## Cr2ScSi2 (space group I4/mmm, no. 139)
ML-DFT-r2SCAN results
elastic modulus c13: 66 GPa

## Y4Yb3S8 (space group C2/m, no. 12)
ML-DFT-r2SCAN results
elastic modulus c13: 40 GPa